Estimated by a model fitted to DFT

estimated r2SCAN meta-GGA run on SiC (P63mc), Ta migration by the vacancy mechanism, 4H, on C's site, paired with a vacancy of C, charge +1 finished: migration barrier = 4.59 eV
ML-r2SCAN meta-GGA run on hexagonal lanthanum sesquioxide, Pd diffusing interstitially, neutral charge state finished: migration barrier = 0.76 eV
ML-r2SCAN meta-GGA run on GeO2 (P42/mnm), W migration by the interstitial mechanism, rutile, charge +1 finished: migration barrier = 1.71 eV
estimated r2SCAN meta-GGA run on ordered zinc blende Si0.5Ge0.5, Sr diffusing interstitially, 2+ charge state finished: migration barrier = 1.56 eV
ML-predicted r2SCAN meta-GGA run on GaP (F-43m), Na migration by the interstitial mechanism, zinc-blende, charge +1 finished: migration barrier = 1.06 eV
estimated r2SCAN meta-GGA run on bixbyite scandium sesquioxide, As diffusing interstitially, 3+ charge state finished: migration barrier = 1.88 eV
ML-r2SCAN meta-GGA run on wurtzite gallium mononitride, vacancy-mediated P diffusion on the N sublattice, 1- charge state finished: migration barrier = 4.3 eV
surrogate r2SCAN meta-GGA run on monoclinic hafnium(IV) oxide, vacancy-mediated N diffusion on the O sublattice, 1+ charge state finished: migration barrier = 2.27 eV
estimated r2SCAN meta-GGA run on Al2O3 (R-3c), Sb migration by the vacancy mechanism, corundum, on Al's site, paired with a vacancy of Al, charge -1 finished: migration barrier = 2.65 eV
ML-predicted HSE06 hybrid DFT run on Y2O3 (Ia-3), Cl migration by the vacancy mechanism, bixbyite, on O's site, paired with a vacancy of O, charge +3 finished: migration barrier = 1.67 eV
surrogate r2SCAN meta-GGA run on bulk 2H-tungsten(IV) sulfide, Sn diffusing interstitially, neutral charge state finished: migration barrier = 1.13 eV
surrogate r2SCAN meta-GGA run on InGaAs2 (P-4m2), Sn migration by the interstitial mechanism, ordered zinc-blende, charge 0 finished: migration barrier = 0.56 eV